Surrogate-model predictions

estimated DFT-HSE06 run on quartz (SiO₂) (space group P3₂21, No. 154), Se–C complex (Se_O–C_O) finished: binding energy of the complex (C_O⁻² + Se_O⁰ → (C_O-Se_O)⁻², positive = bound) = 1.22 eV
ML-predicted DFT-HSE06 run on Cu₂O (space group Pn-3m, No. 224), Zr–Nb complex (Zr_Cu–Nb_Cu) finished: binding energy of the complex (EF at the CBM, positive = bound) = 0.11 eV
estimated DFT-HSE06 run on 4H-SiC, Na–F complex (Naᵢ–Fᵢ) finished: binding energy of the complex (EF at midgap, positive = bound) = 0.86 eV
estimated DFT-HSE06 run on romarchite (SnO), C–Sc complex (Cᵢ–Sc_Sn) finished: binding energy of the complex (Sc_Sn⁻¹ + Cᵢ⁺² → (Sc_Sn-Cᵢ)⁺¹, positive = bound) = 1.11 eV